Surrogate-model predictions

Task: estimate the surrogate r²SCAN+rVV10 result for an Au (100)/TmAu (111) stack.
Answer: work of separation W_sep 3.14 J m-2

Q: What does surrogate r²SCAN+rVV10 give for a monoclinic MoO2 (10-1)/TiSb2 (110) stack?
A: The work of separation W_sep is 2.31 J m-2.

Task: estimate the surrogate r²SCAN+rVV10 result for an Al (111)/PrMg (110) stack.
Answer: work of separation W_sep 1.95 J m-2

Task: estimate the surrogate r²SCAN+rVV10 result for a ScPt3 (110)/cubic TaN (100) stack.
Answer: work of separation W_sep 3.51 J m-2

Task: estimate the surrogate r²SCAN+rVV10 result for a NaI (110)/TiNb3O6 (10-11) stack.
Answer: work of separation W_sep 0.46 J m-2

Q: What does surrogate r²SCAN+rVV10 give for a Mo2C (111)/CaSO4 (010) stack (remark: this method failed a lab check: work of separation)?
A: The work of separation W_sep is 0.69 J m-2.

Q: What does surrogate r²SCAN+rVV10 give for Fm-3m ZrN(100) on Pm-3m TbHg(111)?
A: The work of separation W_sep is 2.02 J m-2.

Q: What does surrogate r²SCAN+rVV10 give for a CrSb (10-10)/cubic GeTe (100) stack (remark: this method failed a lab check: work of separation)?
A: The work of separation W_sep is 0.81 J m-2.

Task: estimate the surrogate r²SCAN+rVV10 result for a Mo (110)/CuAl2 (211) stack.
Answer: work of separation W_sep 3.92 J m-2

Task: estimate the surrogate r²SCAN+rVV10 result for a TiAlN2 (001) [rock salt (100)]/NbRu (101) stack.
Answer: work of separation W_sep 3.87 J m-2

Q: What does surrogate r²SCAN+rVV10 give for R-3m GaGeTe(0001) on P-31m SrSb2O6(10-11)?
A: The work of separation W_sep is 0.35 J m-2.

Q: What does surrogate r²SCAN+rVV10 give for a CuInS2 (101)/BeTe (110) stack?
A: The work of separation W_sep is 0.55 J m-2.

Q: What does surrogate r²SCAN+rVV10 give for a ZrSi2 (021)/LaMg3 (110) stack?
A: The work of separation W_sep is 2.51 J m-2.

Task: estimate the surrogate r²SCAN+rVV10 result for a Hf3Ge2 (111)/AlN (10-10) stack (remark: this method failed a lab check: work of separation).
Answer: work of separation W_sep 2.74 J m-2

Task: estimate the surrogate r²SCAN+rVV10 result for a TaAs (001)/Ir (110) stack.
Answer: work of separation W_sep 5.69 J m-2

Q: What does surrogate r²SCAN+rVV10 give for a TbHg (100)/Ti3AlC2 (0001) stack?
A: The work of separation W_sep is 3.17 J m-2.

Task: estimate the surrogate r²SCAN+rVV10 result for a Th (100)/Pd3Sn (100) stack.
Answer: work of separation W_sep 3.89 J m-2

Task: estimate the surrogate r²SCAN+rVV10 result for La2O3 (0001) (A-type sesquioxide structure) with a CuAu (101) overlayer (remark: this method failed a lab check: a work of adhesion's change between two substrates).
Answer: work of separation W_sep 0.82 J m-2

Task: estimate the surrogate r²SCAN+rVV10 result for a KTaO3 (110)/GeSe (001) stack.
Answer: work of separation W_sep 0.79 J m-2

Q: What does surrogate r²SCAN+rVV10 give for Pmmn Cu3Sn(100) on Fd-3m LuIr2(110)?
A: The work of separation W_sep is 3.25 J m-2.

Task: estimate the surrogate r²SCAN+rVV10 result for a Ni3Si (100)/VB (010) stack.
Answer: work of separation W_sep 6.14 J m-2

Task: estimate the surrogate r²SCAN+rVV10 result for IrO2 (100) (rutile structure) with an Os (0001) overlayer (remark: this method has passed no lab check, and failed one on pairs that react).
Answer: work of separation W_sep 3.24 J m-2

Task: estimate the surrogate r²SCAN+rVV10 result for P21/c ZnAs2(100) on P4/nmm BiOCl(001).
Answer: work of separation W_sep 0.34 J m-2

Task: estimate the surrogate r²SCAN+rVV10 result for P63mc ZnO(10-10) on Fm-3m BaTe(100).
Answer: work of separation W_sep 1.34 J m-2